Output of a DFT surrogate (not calculations):

We ran ML-r2SCAN+rVV10 on Bi2 S5 Sb4 Se2 Te4 Zn2 in P-3m1 and found that its ΔH_f is -0.37 eV per atom.
We ran ML-HSEsol on Cl17 Cs4 I2 Li1 Sn8 Te1 in P1 and found that its ΔH_f is -1.30 eV per atom.
When V4Mo2Al3C3 in C2/c is calculated with ML-r²SCAN, the ΔH_f is -0.47 eV per atom.
We ran ML-r2SCAN+rVV10 on Br1 Cl2 Cs1 Zn1 in Pnma and found that its ΔH_f is -1.71 eV per atom.